Surrogate-model predictions.

Q: What does ML-r2SCAN with hybrid band edges give for the amorphous Mg$_{0.7}$Be$_{0.3}$O/GaN heterojunction (remark: a learned potential made the glass; this method failed a lab check)?
A: The conduction band offset of Mg$_{0.7}$Be$_{0.3}$O$_1$ with respect to GaN is 1.50 eV.

Q: What does ML-r2SCAN with hybrid band edges give for the amorphous Nb$_{0.7}$Ni$_{0.3}$O$_{2.05}$/4H-SiC heterojunction (remark: a learned potential made the glass; this method failed a lab check)?
A: The conduction band offset of Nb$_{0.7}$Ni$_{0.3}$O$_{2.05}$ with respect to 4H-SiC is -0.08 eV.

Q: What does ML-r2SCAN with hybrid band edges give for the amorphous Ca$_{0.9}$Al$_{0.1}$O$_{1.05}$/GaN heterojunction (remark: a learned potential made the glass; this method failed a lab check)?
A: The conduction band offset of Ca$_{0.9}$Al$_{0.1}$O$_{1.05}$ with respect to GaN is 1.22 eV.

Task: estimate the ML-r2SCAN with hybrid band edges result for the amorphous Al$_{0.9}$Sc$_{0.1}$O$_{1.5}$/GaN heterojunction (remark: a learned potential made the glass; this method failed a lab check).
Answer: conduction band offset of Al$_{0.9}$Sc$_{0.1}$O$_{1.5}$ with respect to GaN 2.54 eV

Task: estimate the ML-r2SCAN with hybrid band edges result for the amorphous Si$_{0.6}$In$_{0.4}$O$_{1.8}$/GaN heterojunction (remark: a learned potential made the glass; this method failed a lab check).
Answer: conduction band offset of Si$_{0.6}$In$_{0.4}$O$_{1.8}$ with respect to GaN 0.71 eV

Task: estimate the ML-r2SCAN with hybrid band edges result for amorphous Ca2La2O5 on SiGe (remark: a learned potential made the glass; this method failed a lab check).
Answer: conduction band offset of Ca$_2$La$_2$O$_5$ with respect to SiGe 1.87 eV

Task: estimate the ML-r2SCAN with hybrid band edges result for the amorphous B$_{0.7}$Hf$_{0.3}$ON$_{0.43}$/4H-SiC heterojunction (remark: a learned potential made the glass; this method failed a lab check).
Answer: conduction band offset of B$_{0.7}$Hf$_{0.3}$O$_1$N$_{0.43}$ with respect to 4H-SiC 1.78 eV

Q: What does ML-r2SCAN with hybrid band edges give for the amorphous Mg$_{0.8}$Hf$_{0.2}$O$_{1.2}$/single-layer WS$_2$ heterojunction (remark: a learned potential made the glass; this method failed a lab check)?
A: The conduction band offset of Mg$_{0.8}$Hf$_{0.2}$O$_{1.2}$ with respect to WS$_2$ is 2.72 eV.

Q: What does ML-r2SCAN with hybrid band edges give for the amorphous Hf$_{0.6}$Ca$_{0.4}$O$_{1.22}$N$_{0.52}$/4H-SiC heterojunction (remark: a learned potential made the glass; this method failed a lab check)?
A: The conduction band offset of Hf$_{0.6}$Ca$_{0.4}$O$_{1.22}$N$_{0.52}$ with respect to 4H-SiC is 0.19 eV.

Task: estimate the ML-r2SCAN with hybrid band edges result for amorphous Al0.6La0.4O0.91N0.39 on GaN (remark: a learned potential made the glass; this method failed a lab check).
Answer: conduction band offset of Al$_{0.6}$La$_{0.4}$O$_{0.91}$N$_{0.39}$ with respect to GaN 1.54 eV

Q: What does ML-r2SCAN with hybrid band edges give for amorphous Si0.6Hf0.4O1.22N0.52 on 4H-SiC (remark: a learned potential made the glass; this method failed a lab check)?
A: The conduction band offset of Si$_{0.6}$Hf$_{0.4}$O$_{1.22}$N$_{0.52}$ with respect to 4H-SiC is 1.44 eV.

Task: estimate the ML-r2SCAN with hybrid band edges result for the amorphous Sc$_{0.7}$Ho$_{0.3}$O$_{0.91}$N$_{0.39}$/4H-SiC heterojunction (remark: a learned potential made the glass; this method failed a lab check; 4f levels left out).
Answer: conduction band offset of Sc$_{0.7}$Ho$_{0.3}$O$_{0.91}$N$_{0.39}$ with respect to 4H-SiC 0.00 eV

Q: What does ML-r2SCAN with hybrid band edges give for the amorphous SiO$_{0.8}$N$_{0.8}$/InAlAs$_2$ heterojunction (remark: a learned potential made the glass; this method failed a lab check)?
A: The conduction band offset of Si$_1$O$_{0.8}$N$_{0.8}$ with respect to InAlAs$_2$ is 2.68 eV.

Q: What does ML-r2SCAN with hybrid band edges give for the amorphous Si$_{0.9}$Ga$_{0.1}$O$_{1.67}$N$_{0.19}$/3C-SiC heterojunction (remark: a learned potential made the glass; this method failed a lab check)?
A: The conduction band offset of Si$_{0.9}$Ga$_{0.1}$O$_{1.67}$N$_{0.19}$ with respect to 3C-SiC is 3.22 eV.

Task: estimate the ML-r2SCAN with hybrid band edges result for the amorphous Nb$_{0.9}$B$_{0.1}$O$_{2.4}$/4H-SiC heterojunction (remark: a learned potential made the glass; this method failed a lab check).
Answer: conduction band offset of Nb$_{0.9}$B$_{0.1}$O$_{2.4}$ with respect to 4H-SiC -0.16 eV

Task: estimate the ML-r2SCAN with hybrid band edges result for the amorphous La$_{0.7}$Lu$_{0.3}$O$_{1.5}$/GaN heterojunction (remark: a learned potential made the glass; this method failed a lab check).
Answer: conduction band offset of La$_{0.7}$Lu$_{0.3}$O$_{1.5}$ with respect to GaN 1.62 eV

Task: estimate the ML-r2SCAN with hybrid band edges result for the amorphous Sr$_{0.7}$La$_{0.3}$O$_{0.84}$N$_{0.21}$/4H-SiC heterojunction (remark: a learned potential made the glass; this method failed a lab check).
Answer: conduction band offset of Sr$_{0.7}$La$_{0.3}$O$_{0.84}$N$_{0.21}$ with respect to 4H-SiC -0.80 eV

Task: estimate the ML-r2SCAN with hybrid band edges result for amorphous B0.7Si0.3O1N0.43 on Ge (remark: a learned potential made the glass; this method failed a lab check).
Answer: conduction band offset of B$_{0.7}$Si$_{0.3}$O$_1$N$_{0.43}$ with respect to Ge 4.37 eV

Task: estimate the ML-r2SCAN with hybrid band edges result for amorphous Be0.7Mg0.3O1 on InGaAs2 (remark: a learned potential made the glass; this method failed a lab check).
Answer: conduction band offset of Be$_{0.7}$Mg$_{0.3}$O$_1$ with respect to InGaAs$_2$ 3.48 eV

Q: What does ML-r2SCAN with hybrid band edges give for the amorphous Al$_{0.8}$Pr$_{0.2}$O$_{1.6}$/4H-SiC heterojunction (remark: a learned potential made the glass; this method failed a lab check; 4f levels left out)?
A: The conduction band offset of Al$_{0.8}$Pr$_{0.2}$O$_{1.6}$ with respect to 4H-SiC is 1.01 eV.

Q: What does ML-r2SCAN with hybrid band edges give for the amorphous Ti$_{0.8}$Sr$_{0.2}$O$_{1.8}$/single-layer MoS$_2$ heterojunction (remark: a learned potential made the glass; this method failed a lab check)?
A: The conduction band offset of Ti$_{0.8}$Sr$_{0.2}$O$_{1.8}$ with respect to MoS$_2$ is 1.35 eV.

Q: What does ML-r2SCAN with hybrid band edges give for the amorphous Si$_{0.6}$Be$_{0.4}$O$_{1.6}$/GaN heterojunction (remark: a learned potential made the glass; this method failed a lab check)?
A: The conduction band offset of Si$_{0.6}$Be$_{0.4}$O$_{1.6}$ with respect to GaN is 4.06 eV.

Task: estimate the ML-r2SCAN with hybrid band edges result for the amorphous Si$_{0.6}$La$_{0.4}$O$_{1.8}$/GaP heterojunction (remark: a learned potential made the glass; this method failed a lab check).
Answer: conduction band offset of Si$_{0.6}$La$_{0.4}$O$_{1.8}$ with respect to GaP 2.45 eV

Task: estimate the ML-r2SCAN with hybrid band edges result for amorphous TiTaN3 on InGaP2 (remark: a learned potential made the glass; this method failed a lab check).
Answer: conduction band offset of TiTaN$_3$ with respect to InGaP$_2$ 0.24 eV

Task: estimate the ML-r2SCAN with hybrid band edges result for the amorphous Zr$_{0.8}$Sc$_{0.2}$O$_{1.9}$/GaN heterojunction (remark: a learned potential made the glass; this method failed a lab check).
Answer: conduction band offset of Zr$_{0.8}$Sc$_{0.2}$O$_{1.9}$ with respect to GaN 1.39 eV

Task: estimate the ML-r2SCAN with hybrid band edges result for amorphous Zr0.9Sc0.1O1.95 on monolayer MoS2 (remark: a learned potential made the glass; this method failed a lab check).
Answer: conduction band offset of Zr$_{0.9}$Sc$_{0.1}$O$_{1.95}$ with respect to MoS$_2$ 1.94 eV

Task: estimate the ML-r2SCAN with hybrid band edges result for the amorphous Ca$_{0.7}$Si$_{0.3}$O$_{0.95}$N$_{0.24}$/Si$_3$Ge heterojunction (remark: a learned potential made the glass; this method failed a lab check).
Answer: conduction band offset of Ca$_{0.7}$Si$_{0.3}$O$_{0.95}$N$_{0.24}$ with respect to Si$_3$Ge 1.66 eV

Task: estimate the ML-r2SCAN with hybrid band edges result for the amorphous Tb$_{0.6}$In$_{0.4}$O$_{1.5}$/InP heterojunction (remark: a learned potential made the glass; this method failed a lab check; 4f levels left out).
Answer: conduction band offset of Tb$_{0.6}$In$_{0.4}$O$_{1.5}$ with respect to InP 0.88 eV

Task: estimate the ML-r2SCAN with hybrid band edges result for the amorphous Si$_{0.7}$Ti$_{0.3}$O$_{1.45}$N$_{0.36}$/single-layer MoSe$_2$ heterojunction (remark: a learned potential made the glass; this method failed a lab check).
Answer: conduction band offset of Si$_{0.7}$Ti$_{0.3}$O$_{1.45}$N$_{0.36}$ with respect to MoSe$_2$ 0.97 eV

Task: estimate the ML-r2SCAN with hybrid band edges result for the amorphous NdScO$_3$/GaN heterojunction (remark: a learned potential made the glass; this method failed a lab check; 4f levels left out).
Answer: conduction band offset of NdScO$_3$ with respect to GaN 1.57 eV

Q: What does ML-r2SCAN with hybrid band edges give for amorphous Si0.6Dy0.4O1.8 on GaN (remark: a learned potential made the glass; this method failed a lab check; 4f levels left out)?
A: The conduction band offset of Si$_{0.6}$Dy$_{0.4}$O$_{1.8}$ with respect to GaN is 3.05 eV.

Task: estimate the ML-r2SCAN with hybrid band edges result for the amorphous Al$_{0.5}$Be$_{0.5}$O$_{1.07}$N$_{0.12}$/Si heterojunction (remark: a learned potential made the glass; this method failed a lab check).
Answer: conduction band offset of Al$_{0.5}$Be$_{0.5}$O$_{1.07}$N$_{0.12}$ with respect to Si 1.90 eV